Estimates, from a fitted model

For each compound: ML-estimated shear modulus [GPa]; ML-estimated formation enthalpy [eV/atom]; ML-estimated Debye characteristic temperature [K]; ML-estimated highest zone-center phonon frequency [cm⁻¹]; ML-estimated volume per atom V₀ [Å³]
Al3AgK2Se6 | 12.4 -1.16 200 420 27
Er0.25Tb0.75 | 23.6 -0.08 170 130 31
FeI3 (iron(III) iodide) | 7.8 -0.30 120 210 36
Cr5Si2 | 140 -0.29 700 430 11.8
Na3SbTe4 | 5.8 -0.63 130 200 32
Ti5Pd3 | 53 -0.45 330 310 15.9
NbCoMo | 87 -0.12 390 330 14.6
Gd2Zn15Ge2 | 45.4 -0.29 310 240 16.6